Surrogate-model predictions

ML-estimated HSE06 gives the nearest-neighbour configuration of the S-on-N substitution and a single K atom replacing Ga in wurtzite GaN [P63mc] a binding energy (positive if they attract) (Fermi level at the conduction band's bottom) of 1.09 eV.